Estimates from a network trained on simulations for known or invented materials:

When GeTaO<sub>4</sub> [Pnna] is calculated with ML-HSE06 hybrid DFT, the estimated VBM–CBM gap is 3.8 eV.

When Ni<sub>21</sub>Ca<sub>2</sub>Rb<sub>14</sub>GeS<sub>31</sub> [Fmmm] is calculated with ML-HSE06 hybrid DFT, the estimated VBM–CBM gap is 1.9 eV.

When Cu11As3 [Amm2] is calculated with ML-HSE06 hybrid DFT, the estimated VBM–CBM gap is 0.0 eV.

We ran ML-HSE06 hybrid DFT on Mg<sub>32</sub>C<sub>15</sub>Sb [Im-3m] and found that its estimated VBM–CBM gap is 0.0 eV.

We ran ML-HSE06 hybrid DFT on GaMo2O6 [P42/mnm] and found that its estimated VBM–CBM gap is 1.0 eV.

When PaSc<sub>2</sub>Rb<sub>3</sub>S<sub>6</sub> [C2/m] is calculated with ML-HSE06 hybrid DFT, the estimated VBM–CBM gap is 0.0 eV.

When MgLa<sub>2</sub>Te<sub>4</sub> [Pnma] is calculated with ML-HSE06 hybrid DFT, the estimated VBM–CBM gap is 2.1 eV.

We ran ML-HSE06 hybrid DFT on BiCs<sub>2</sub>F<sub>5</sub> [Pnma] and found that its estimated VBM–CBM gap is 6.0 eV.

When CuHoO<sub>2</sub> [R-3m] is calculated with ML-HSE06 hybrid DFT (remark: 4f levels left out), the estimated VBM–CBM gap is 3.9 eV.

We ran ML-HSE06 hybrid DFT on TcTa<sub>3</sub>Zr<sub>12</sub>O<sub>28</sub> [P-1] and found that its estimated VBM–CBM gap is 0.9 eV.

We ran ML-HSE06 hybrid DFT on Au<sub>2</sub>CuHf [Pmmn] and found that its estimated VBM–CBM gap is 0.0 eV.

We ran ML-HSE06 hybrid DFT on Ag2LiAs3O9 [Amm2] and found that its estimated VBM–CBM gap is 2.5 eV.

When WAg<sub>3</sub>O<sub>6</sub> [Cmc2<sub>1</sub>] is calculated with ML-HSE06 hybrid DFT, the estimated VBM–CBM gap is 0.5 eV.

We ran ML-HSE06 hybrid DFT on AcP<sub>5</sub> [P2<sub>1</sub>/m] and found that its estimated VBM–CBM gap is 0.6 eV.

When BaCaSb2O7 [P-1] is calculated with ML-GW (G0W0 from r2SCAN), the estimated VBM–CBM gap is 4.6 eV.

When LaSbS3 [P21/m] is calculated with ML-G0W0 with spin-orbit coupling, the estimated VBM–CBM gap is 1.3 eV.

We ran ML-HSE06 hybrid DFT on Rb2Na2SeS [P4mm] and found that its estimated VBM–CBM gap is 3.2 eV.

When V<sub>2</sub>ZnO<sub>3</sub> [C2/m] is calculated with ML-HSE06 hybrid DFT, the estimated VBM–CBM gap is 1.6 eV.

We ran ML-HSE06 hybrid DFT on BiTlKF<sub>6</sub> [P31c] and found that its estimated VBM–CBM gap is 3.5 eV.

We ran ML-HSE06 hybrid DFT on LiNdSn2O6 [Pmc21] (remark: 4f levels left out) and found that its estimated VBM–CBM gap is 4.3 eV.

We ran ML-HSE06 hybrid DFT on InSr<sub>3</sub>P<sub>3</sub> [Pnma] and found that its estimated VBM–CBM gap is 1.4 eV.

When Pr<sub>2</sub>EuO<sub>4</sub> [Pnma] is calculated with ML-HSE06 hybrid DFT (remark: 4f levels left out), the estimated VBM–CBM gap is 1.4 eV.

When AlNOF<sub>4</sub> [Pc] is calculated with ML-HSE06 hybrid DFT, the estimated VBM–CBM gap is 4.4 eV.

When RbTlCr6O10 [C2/m] is calculated with ML-HSE06 hybrid DFT, the estimated VBM–CBM gap is 2.5 eV.